Rough figures, taken from calculations and perturbed at random

BAs, C interstitial with charge -2, zinc-blende; approximate r2SCAN; rate-limiting migration barrier (at least along [0 0 1]): 1.69 eV
3C-SiC, vacant Si site next to a H_i interstitial; approximate HSE06 (remark: v_Si–H_i(+1) can rearrange into a lower defect; v_Si–H_i can rearrange into a lower defect); +1/0 transition level relative to the CBM (downward): 2.35 eV
WSe2, Ge on interstitial sites in charge state +2, bulk 2H; approximate r2SCAN (remark: r2SCAN's barrier changed by -0.14 eV from the smaller supercell to the larger, so it may not be converged in the cell's size); migration barrier (within the (0 0 1) plane): 1.07 eV
polar orthorhombic HfO2, Sr on Hf's site next to Zr on Hf's site; approximate HSE06 (remark: the host may rearrange around Sr_Hf–Zr_Hf(+1)); thermodynamic charge transition level (+1/0) from the valence band: 0.49 eV
HfSiO4, -1 state of N_O–V_O pair, zircon-type; approximate r2SCAN (remark: At the highest saddle the closed shell isn't the lowest electronic state); diffusion barrier (along [0 1 0]): 4.19 eV
wurtzite GaN, one Al atom in place of a host Ga atom and one F atom in an interstitial position on neighbouring sites; approximate HSE06 (remark: Al_Ga–F_i can rearrange into a lower defect); location of ε(+1/-1) above the valence band edge: 0.93 eV
monoclinic ZrO2 in P21/c, F_O-F_i complex; approximate HSE06 (remark: F_O–F_i can rearrange into a lower defect; F_i can rearrange into a lower defect); binding energy (positive if they attract) (F_O(0) + F_i(-1) → F_O–F_i(-1)): 0.83 eV
α-quartz SiO2, interstitial O paired with interstitial O; approximate HSE06; binding energy (positive if they attract) (O_i(-1) + O_i(-1) → O_i–O_i(-2)): 0.68 eV
β-Si3N4, Hf substituting for Si as a nearest neighbour of C at a site normally held by N; approximate HSE06; charge-conserving binding energy for C_N(-1) + Hf_Si(0) → C_N–Hf_Si(-1): -0.1 eV
wurtzite AlN, O occupying one N site immediately neighbouring one N atom in an interstitial position; approximate HSE06 (remark: the host may rearrange around O_N–N_i(+1)); binding energy of the pair in charge state +1: 0.23 eV
zinc-blende ZnSe, complex of Al at a Zn site and In on the Zn site; approximate HSE06; binding energy for Al_Zn(+1) + In_Zn(+1) → Al_Zn–In_Zn(+2): -0.3 eV
wurtzite ZnO, first-neighbour pair formed by a vacant Zn site and the H interstitial; approximate HSE06; ε(0/-1) referenced to the valence band edge: 0.96 eV
θ-Al2O3, Hf in place of one Al atom next to a N atom occupying an O site; approximate HSE06; complex binding energy for total charge -1: 0.28 eV
SrTiO3 in I4/mcm, Ru migration by the interstitial mechanism, tetragonal, charge +4, unpaired electrons: 2; approximate r2SCAN (remark: The search reached its limit of time before it had tried every likely hop, so a lower path is likelier than usual; The test that the top is a first-order saddle didn't settle); rate-limiting migration barrier (in all three dimensions): 0.69 eV
h-BN, C on B's site next to N on B's site; approximate HSE06; energy of the +1/0 transition below the conduction band bottom: 2.99 eV
HfZrO4 in Pc, W at a site normally held by Hf with Al substituting for Hf as its nearest neighbour, an ordered alloy; approximate HSE06; binding energy (positive if they attract) (Al_Hf(-1) + W_Hf(-1) → Al_Hf–W_Hf(-2)): -0.1 eV